compound, symmetry, theory, result
Co5Na2O10, P1, ML-r²SCAN+U, ΔHf -1.21 eV/atom
HfN5Tm4, I4/m, ML-r2SCAN, room-temperature resistivity 15.9 uOhm cm